Ti2AlN(10-10)/SrMg2N2(0001) was studied in ML-r²SCAN+rVV10 (remark: this method failed a lab check), where its work of separation W_sep equals 1.17 J/m². Within ML-r²SCAN+rVV10, BaMg2As2(0001)/LaNbO4(010) (remark: this method failed a lab check) is found to have a work of separation W_sep of 0.83 J/m². Within ML-r²SCAN+rVV10, Pm-3m YAg(110) on P63/mmc LaSeF(10-10) (remark: this method failed a lab check) is found to have a work of separation W_sep of 1.03 J/m². Within ML-r²SCAN+rVV10, BaZnO2(01-12)/BaSnO3(100), coincidence cell 2 (remark: this method failed a lab check) is found to have a work of separation W_sep of 2.03 J/m². Within ML-r²SCAN+rVV10, CoB(110)/K(110) (remark: this method failed a lab check) is found to have a work of separation W_sep of 1.44 J/m². WSe2(0001)/Ca2GeO4(101) was studied in ML-r²SCAN+rVV10 (remark: this method failed a lab check), where its work of separation W_sep equals 0.39 J/m². Within ML-r²SCAN+rVV10, Sr3SiO(100)/ZnSe(110) (remark: this method failed a lab check) is found to have a work of separation W_sep of 1.21 J/m². cubic CdS(100)/CoAl2O4(110) was studied in ML-r²SCAN+rVV10 (remark: this method failed a lab check), where its work of separation W_sep equals 1.14 J/m². Within ML-r²SCAN+rVV10, CoPt(001)/LiOH(001) (remark: this method failed a lab check) is found to have a work of separation W_sep of 0.43 J/m². Within ML-r²SCAN+rVV10, Ti2AlC(0001)/ZnF2(100) (remark: this method failed a lab check) is found to have a work of separation W_sep of 3.71 J/m². Within ML-r²SCAN+rVV10, Au(111)/Sb2Se3(100) (remark: this method failed a lab check) is found to have a work of separation W_sep of 0.61 J/m². ThNi2(10-10)/CaGa4O7(110) was studied in ML-r²SCAN+rVV10 (remark: this method failed a lab check), where its work of separation W_sep equals 2.80 J/m². Er(0001)/Zr3Te(100) was studied in ML-r²SCAN+rVV10 (remark: this method failed a lab check), where its work of separation W_sep equals 2.51 J/m². P-4m2 CdZnTe2(100) [zincblende (110)] on Fd-3m ZnAl2O4(110) was studied in ML-r²SCAN+rVV10 (remark: this method failed a lab check), where its work of separation W_sep equals 0.71 J/m². Within ML-r²SCAN+rVV10, V3Sb(111)/hexagonal C(0001) (remark: this method failed a lab check) is found to have a work of separation W_sep of 1.29 J/m². Within ML-r²SCAN+rVV10, Ca4Bi2O(001)/K2SnCl6(100), coincidence cell 2 (remark: this method failed a lab check) is found to have a work of separation W_sep of 0.27 J/m². Within ML-r²SCAN+rVV10, Cmce Ga(100) on P-6m2 InSe(0001) (remark: this method failed a lab check) is found to have a work of separation W_sep of 0.31 J/m². Within ML-r²SCAN+rVV10, NaF(100)/Ca2GeO4(100) (remark: this method failed a lab check) is found to have a work of separation W_sep of 0.66 J/m². Ag(111)/AgScSe2(0001) was studied in ML-r²SCAN+rVV10 (remark: this method failed a lab check), where its work of separation W_sep equals 1.15 J/m². Within ML-r²SCAN+rVV10, R-3c LaCuO3(11-20) on Fd-3m NdMg2(100) (remark: this method failed a lab check) is found to have a work of separation W_sep of 5.35 J/m². TlI(010)/Cu2HgSiS4(010) was studied in ML-r²SCAN+rVV10 (remark: this method failed a lab check), where its work of separation W_sep equals 0.33 J/m². Within ML-r²SCAN+rVV10, MoO3(100)/monoclinic Ga2O3(100) (remark: this method failed a lab check) is found to have a work of separation W_sep of 0.27 J/m². trigonal La2O3(0001)/NbO(100) was studied in ML-r²SCAN+rVV10 (remark: this method failed a lab check), where its work of separation W_sep equals 2.16 J/m². ScAl3(100)/NbB2(0001), coincidence cell 2 was studied in ML-r²SCAN+rVV10 (remark: this method failed a lab check), where its work of separation W_sep equals 4.30 J/m². InSe(0001) (P-6m2)/NaYS2(0001) was studied in ML-r²SCAN+rVV10 (remark: this method failed a lab check), where its work of separation W_sep equals 0.24 J/m². Within ML-r²SCAN+rVV10, P63/mmc Hf(0001) on P42/mnm GeO2(100) (remark: this method failed a lab check) is found to have a work of separation W_sep of 5.19 J/m². Within ML-r²SCAN+rVV10, P21/m ZrTe3(10-1) on Pa-3 RuTe2(100) (remark: this method failed a lab check) is found to have a work of separation W_sep of 0.65 J/m². Hf(0001)/InAs(110) was studied in ML-r²SCAN+rVV10 (remark: this method failed a lab check), where its work of separation W_sep equals 2.45 J/m². Within ML-r²SCAN+rVV10, V3Sn(100)/triclinic HfZrO4(101) [baddeleyite (-101)] (remark: this method failed a lab check) is found to have a work of separation W_sep of 2.27 J/m². Sr(0001)/GeS(100) was studied in ML-r²SCAN+rVV10 (remark: this method failed a lab check), where its work of separation W_sep equals 1.49 J/m². K2SiF6(111)/Nb2Se3(10-1) was studied in ML-r²SCAN+rVV10 (remark: this method failed a lab check), where its work of separation W_sep equals 0.19 J/m². BiOF(001)/zinc-blende BN(100) was studied in ML-r²SCAN+rVV10 (remark: this method failed a lab check), where its work of separation W_sep equals 1.85 J/m².